Machine-learning estimates, not calculations

Q: What does ML-HSE06 hybrid DFT give for Sb on Zr's site next to Ta on Hf's site in HfZrO4 (Pc) (an ordered alloy) (remark: shallow levels aren't counted)?
A: The (0/2+) defect level above the top of the valence band is 3.79 eV.

Q: What does ML-estimated HSE06 hybrid DFT give for a B dopant on a Hf site complexed with an As dopant on an O site in m-hafnium oxide (remark: shallow levels aren't counted)?
A: The (0/2+) defect level above the top of the valence band is 2.83 eV.

Task: estimate the estimated HSE06 hybrid DFT result for Nb on Zr's site next to Sn on Zr's site in monoclinic ZrO2 (P21/c) (remark: shallow levels aren't counted).
Answer: (2−/1−) defect level above the top of the valence band 4.16 eV

Q: What does ML-predicted HSE06 hybrid DFT give for a Lu dopant on a C site complexed with a Be dopant on a Si site in 4H-silicon carbide (remark: shallow levels aren't counted)?
A: The (0/1+) defect level above the top of the valence band is 1.2 eV.

Q: What does surrogate HSE06 hybrid DFT give for a Sn dopant on a B site complexed with an Al dopant on a B site in h-boron nitride (P6₃/mmc, No. 194) (remark: shallow levels aren't counted)?
A: The (1−/1+) defect level above the top of the valence band is 3.32 eV.

Task: estimate the ML-HSE06 hybrid DFT result for P on N's site next to a vacancy of Si in beta-Si3N4 (P63/m) (remark: shallow levels aren't counted).
Answer: (1+/2+) defect level above the top of the valence band 1.67 eV

Task: estimate the estimated HSE06 hybrid DFT result for a Mn interstitial defect complexed with a Sn dopant on a Ga site in gallium nitride (remark: shallow levels aren't counted).
Answer: (3+/4+) defect level above the top of the valence band 0.04 eV

Task: estimate the ML-HSE06 hybrid DFT result for a Re dopant on a Si site complexed with an O-on-N antisite defect in sinoite (disilicon dinitride oxide) (remark: shallow levels aren't counted).
Answer: (3−/2−) defect level above the top of the valence band 6.56 eV

Task: estimate the ML-HSE06 hybrid DFT result for a substitutional Sn dopant complexed with a substitutional La dopant in diamond (carbon) (remark: shallow levels aren't counted).
Answer: (1+/2+) defect level above the top of the valence band 0.43 eV

Task: estimate the ML-HSE06 hybrid DFT result for a F interstitial defect complexed with a Ba dopant on a Ga site in gallium arsenide (remark: shallow levels aren't counted).
Answer: (0/1+) defect level above the top of the valence band 0 eV

Q: What does ML-HSE06 hybrid DFT give for a substitutional F dopant complexed with a substitutional Au dopant in silicon (remark: shallow levels aren't counted)?
A: The (0/1+) defect level above the top of the valence band is 0.55 eV.

Q: What does ML-HSE06 hybrid DFT give for a N self-interstitial complexed with a C dopant on a N site in aluminum nitride (remark: shallow levels aren't counted)?
A: The (3+/4+) defect level above the top of the valence band is 0.18 eV.

Task: estimate the ML-estimated HSE06 hybrid DFT result for Ca on Al's site next to N on O's site in θ-Al2O3 (C2/m) (remark: shallow levels aren't counted).
Answer: (0/2+) defect level above the top of the valence band 1.51 eV

Task: estimate the surrogate HSE06 hybrid DFT result for N on As's site next to S on As's site in cubic BAs (F-43m) (remark: shallow levels aren't counted).
Answer: (0/1+) defect level above the top of the valence band 1.05 eV

Q: What does ML-estimated HSE06 hybrid DFT give for a F interstitial defect complexed with a Ga dopant on an Al site in aluminum arsenide (remark: shallow levels aren't counted)?
A: The (1−/1+) defect level above the top of the valence band is 0.56 eV.

Q: What does ML-predicted HSE06 hybrid DFT give for a N interstitial defect complexed with a Si-on-O antisite defect in α-quartz silica (P3₂21, No. 154) (remark: shallow levels aren't counted)?
A: The (1+/2+) defect level above the top of the valence band is 1.95 eV.

Task: estimate the estimated HSE06 hybrid DFT result for a Si dopant on a Sr site complexed with a B dopant on a Ti site in antiferrodistortive strontium titanate (remark: shallow levels aren't counted).
Answer: (1−/1+) defect level above the top of the valence band 3.08 eV

Q: What does ML-predicted HSE06 hybrid DFT give for a C interstitial defect complexed with a F dopant on an O site in bixbyite indium oxide (Ia3̄, No. 206) (remark: shallow levels aren't counted)?
A: The (3+/5+) defect level above the top of the valence band is 1.29 eV.

Q: What does ML-estimated HSE06 hybrid DFT give for a Ca dopant on a Mo site complexed with a Ca dopant on a Mo site in molybdenite (molybdenum disulfide) (P6₃/mmc, No. 194) (remark: shallow levels aren't counted)?
A: The (3−/2−) defect level above the top of the valence band is 1.4 eV.

Task: estimate the surrogate HSE06 hybrid DFT result for a Ti dopant on a Sn site complexed with a Ca dopant on a Sn site in rutile tin dioxide (remark: shallow levels aren't counted).
Answer: (1−/0) defect level above the top of the valence band 1.01 eV

Q: What does ML-predicted HSE06 hybrid DFT give for a Zn dopant on a Si site complexed with an Al dopant on a Hf site in hafnon (hafnium silicate) (remark: shallow levels aren't counted)?
A: The (2−/1−) defect level above the top of the valence band is 1.87 eV.